In place of calculations or measurements, all entries below give a machine-learned model's estimate of what the named method would yield. Some random noise has been added.

The value we adopt for the ML-predicted r2SCAN relaxed separation energy per unit area of Pd(001) bonded to B-ended CuAl2-type Mo2B(001) with 13.1 atoms/nm² of S in between (remark: not checked against measurements) is 1.53 J/m2.
For a system consisting of the Cd(0001)/lithium niobate-type LiTaO3(11-20) interface with Mn at an areal density of 13.5 nm^-2 (remark: not checked against measurements), the ML-predicted r2SCAN relaxed separation energy per unit area is 1.4 J/m².
For the relaxed work of adhesion for Cu(111) on Sr-ended SrZrO3(101) (orthorhombic perovskite structure) with 8.9 atoms of B per square nanometre between them (remark: not checked against measurements), the ML-predicted r2SCAN value is about 1.8 J/m².
Checked the ML-predicted r2SCAN work of adhesion (energy per area to part the interface into relaxed surfaces, leaving the impurity where the energy is lower) for Fe(110) on CuAl2-type Ni2B(101) with F at a dose of 6.3e14 cm^-2 where the two meet (remark: not checked against measurements) and got 1.3 J/m2.
Checked the ML-predicted r2SCAN+rVV10 relaxed interfacial work of separation for Ir(001) bonded to Ni2Si(210) (Co2Si structure) with Mn at 0.88 monolayer coverage in between (remark: this method has passed no lab check, and failed one on pairs that react) and got 4.9 J/m2.
With the ML-predicted r2SCAN+rVV10 functional, the interfacial work of separation (both surfaces relaxed, impurity retained by the one that binds it more strongly) for the Pt(001)/orthorhombic perovskite-type SrHfO3(001) boundary decorated with C at a dose of 1.1e15 cm^-2 (remark: this method failed a lab check: a work of adhesion's change between two substrates) works out to 2.0 J/m².
Here the interfacial work of separation (both surfaces relaxed, impurity retained by the one that binds it more strongly) for Cr(110) bonded to HfO2(111) (baddeleyite structure) with 1.2e15 Mn atoms per square centimetre in between (remark: this method failed a lab check: a work of adhesion's change between two substrates) is given by ML-predicted r2SCAN+rVV10 as about 1.9 J/m².
At the ML-predicted r2SCAN+rVV10 level, the relaxed work of separation for ZrSiO4(100) (zircon structure) covered first with 3.2e14 atoms/cm² of O and then with Pt(001) (remark: this method failed a lab check: a work of adhesion's change between two substrates) is 1.25 J/m2.
Evaluating the relaxed adhesion energy (work per area to split the interface, minimized over which surface keeps the impurity) for the Pd(001)-on-rhombohedral oxyfluoride-type YOF(0001) interface carrying H at 1.07 monolayer coverage (remark: this method failed a lab check: a work of adhesion's change between two substrates) with ML-predicted r2SCAN+rVV10 gives about 0.7 J/m2.
ML-predicted r2SCAN+rVV10 work of separation (relaxed, with the impurity staying on whichever surface gives the lower energy) for the Zr(0001)/Sc2O3(110) (bixbyite structure) interface with 11.7 Ti atoms per square nanometre (remark: this method failed a lab check: a work of adhesion's change between two substrates): 2.41 J/m².
The short answer is that the ML-predicted r2SCAN+rVV10 relaxed separation work for the TiAl(101)/Hf-ended SrHfO3(101) (orthorhombic perovskite structure) interface after the addition of an amount of F equivalent to 1/3 ML (remark: this method failed a lab check: a work of adhesion's change between two substrates) is about 0.58 J/m2.
The ML-predicted r2SCAN result for the relaxed film-substrate work of separation of Sb(0001) on LaPO4(010) (monazite structure) with S at 0.88 monolayer coverage between them (remark: not checked against measurements) is about 0.0 J/m².
If you need the work of separation (relaxed, with the impurity staying on whichever surface gives the lower energy) for Sn(100) on ruthenium diboride-type RuB2(110) with 3.6 atoms/nm² of S where the two meet (remark: this method has passed no lab check, and failed one on pairs that react), ML-predicted r2SCAN+rVV10 gives 0.9 J/m².
ML-predicted r2SCAN+rVV10 predicts the relaxed work of adhesion for a layer of Ag(001) on a substrate of delafossite-type PdCoO2(01-12) with an amount of B equivalent to 0.80 ML sandwiched between them (remark: this method has passed no lab check, and failed one on pairs that react) to be 0.8 J/m2.
Entry for Sb(0001) in contact with Re-ended rhenium diboride-type ReB2(0001) across an interface containing B at an areal density of 5.2 nm^-2 (remark: not checked against measurements): ML-predicted r2SCAN relaxed separation energy per unit area = 1.76 J/m².
Result for CuPd(110) on YVO4(100) (zircon structure) with F at an areal density of 5.6 nm^-2 between them (remark: this method failed a lab check: a work of adhesion's change between two substrates), ML-predicted r2SCAN+rVV10 level, work of separation (relaxed separated slabs minus the joined interface, per unit area, with the impurity on its preferred side): 1.0 J/m².
The entry for the Bi(0001)/anti-anatase-type Mo2N(100) junction incorporating N at an areal density of 3.0 nm^-2 (remark: not checked against measurements) records the ML-predicted r2SCAN impurity-modified work of separation as 0.3 J/m².
